Compound	Symmetry	Method	Electron density of states mass [m_e]
triclinic C₁₂H₁₀N₂S₆	P1̄	ML-r2SCAN+rVV10	4
orthorhombic Zn₅Ag₂As₆	Pbam	ML-r2SCAN+rVV10	0.4
monoclinic SrAgF₄	C2/m	ML-r2SCAN	19
SrMn(VO4)2	P21/c	ML-r2SCAN	10
triclinic Eu₂SiO₄(CO₃)	P1̄	ML-r2SCAN	14
cubic K₆NbO₅Br	F4̄3m	ML-r2SCAN+rVV10	0.6
orthorhombic Pr(HSeO₃)(SeO₃)	Pca2₁	ML-r2SCAN+rVV10	4
HgBeSe2	Cm	ML-r2SCAN	0.13